Estimates from a network trained on simulations.

Calculations on orthorhombic BaCaGe in Pnma (for T = 300 K) with ML-r²SCAN yield an isotopically pure lattice thermal conductivity of 1.5 W/(m K).
With ML-HSE06 + SOC, we obtain for GaSb0.75P0.25/Al0.0625In0.9375As (substrate: InP(001)) (remark: this method failed a lab check) an electron barrier from the first layer into the second of -0.8 eV.
Calculations on amorphous Ta0.77Y0.14Al0.09Ox with ML-r2SCAN+rVV10 (remark: a learned potential made the glass) yield a density of 7.1 g/cm³.
With ML-HSE06 on a learned potential's paths, we obtain for Vac_{Tl} migration in triclinic Tl2PtCl4 in P1 (ion charge: 1, path: the easiest) a migration barrier of 0.5 eV.